ML estimates (not calculations).

With ML-r²SCAN + spin-orbit coupling, we obtain for Br14 Ca3 Rb2 Ru1 Tl2 [C2/m, monoclinic] a SOC-induced spin-splitting parameter α (conduction band) of 0.000 eV Å.
Calculations on B1 Co8 F4 O16 P3 [P1, triclinic] with ML-r²SCAN+U yield a net spin moment of 0.00 Bohr magnetons per atom.